# Properties predicted by machine learning for materials that may not exist (not calculations)

With ML-r²SCAN+rVV10, we obtain for Na4Sr2Hg3Se2Br10 (Fdd2) (at 300 kelvin) an isotopically pure κph of 0.31 W/(m·K).
Calculations on NaYbO2 (R-3m) (at 300 kelvin) with ML-r2SCAN yield an isotopically pure κph of 10 W/(m·K).
Calculations on Na3Sr3AlP4 (Cmcm) (at 300 K) with ML-r²SCAN+rVV10 yield an isotopically pure κph of 1.8 W/(m·K).
Calculations on Na3Cu3P2S8 (P1) with ML-r²SCAN+rVV10 yield an isotopically pure average lattice thermal conductivity at 300 K (r2SCAN, BTE) of 0.7 W/(m·K).
Calculations on sodium tetrathiotantalate (P-43m) (at 300 kelvin) with ML-r²SCAN+rVV10 yield an isotopically pure κph of 0.9 W/(m·K).
With ML-r2SCAN, we obtain for Li6Be3(BO3)4 (P-1) (temperature: 300) an isotopically pure average lattice thermal conductivity at 300 K (r2SCAN, BTE) of 7 W/(m·K).
Calculations on Ag2SiTe3 (Cmc21) (at 300 kelvin) with ML-r²SCAN+rVV10 yield an isotopically pure κph of 0.6 W/(m·K).
With ML-r2SCAN, we obtain for C6H3N5 (P21/c) (at 300 K) an isotopically pure κph of 1.6 W/(m·K).
With ML-r2SCAN, we obtain for Ba3Si2As4 (C2/c) an isotopically pure average lattice thermal conductivity at 300 K (r2SCAN, BTE) of 1.3 W/(m·K).
Calculations on Cu4GeO4 (Immm) with ML-r2SCAN yield an isotopically pure average lattice thermal conductivity at 300 K (r2SCAN, BTE) of 5 W/(m·K).
With ML-r2SCAN, we obtain for Zn3P2O8 (I-4) an isotopically pure average lattice thermal conductivity at 300 K (r2SCAN, BTE) of 2.9 W/(m·K).
With ML-r2SCAN, we obtain for Ti12Cd3SeO27 (Cm) an isotopically pure average lattice thermal conductivity at 300 K (r2SCAN, BTE) of 2.3 W/(m·K).
With ML-r2SCAN, we obtain for BaLi4Mg3P4S16 (Cc) (at 300 kelvin) an isotopically pure κph of 0.8 W/(m·K).
Calculations on AlZrCN (P3m1) with ML-r2SCAN yield an isotopically pure average lattice thermal conductivity at 300 K (r2SCAN, BTE) of 39 W/(m·K).
Calculations on BaCe2CoS5 (I4/mcm) (at 300 kelvin) with ML-r2SCAN yield an isotopically pure κph of 1.3 W/(m·K).
With ML-r²SCAN+U, we obtain for MgCaFe4O8 (C2/m) (at 300 kelvin) an isotopically pure κph of 10 W/(m·K).
Calculations on AlMgVO5 (P21/c) (at 300 K) with ML-r2SCAN yield an isotopically pure κph of 9 W/(m·K).
With ML-r2SCAN, we obtain for sodium orthoniobate (P2/c) (at 300 kelvin) an isotopically pure κph of 2.8 W/(m·K).
Calculations on Ge6W8Hf3As6Te5Se2S15 (P3) with ML-r²SCAN+rVV10 yield an isotopically pure average lattice thermal conductivity at 300 K (r2SCAN, BTE) of 28 W/(m·K).
With ML-r²SCAN+rVV10, we obtain for RbCaSc2TlS6 (C2/c) (at 300 K) an isotopically pure κph of 1.7 W/(m·K).
With ML-r2SCAN, we obtain for AgCoSnSe2S2 (C2) (at 300 K) an isotopically pure κph of 1.9 W/(m·K).
With ML-r2SCAN, we obtain for Cd3Cu3Si2Ag3GeTe12 (R-3) (temperature: 300) an isotopically pure average lattice thermal conductivity at 300 K (r2SCAN, BTE) of 0.6 W/(m·K).
With ML-r2SCAN, we obtain for InGe3As7Se3S18 (R-3) an isotopically pure average lattice thermal conductivity at 300 K (r2SCAN, BTE) of 1.1 W/(m·K).
With ML-r2SCAN, we obtain for SrNdP3O10 (P-1) (at 300 kelvin) an isotopically pure κph of 1.6 W/(m·K).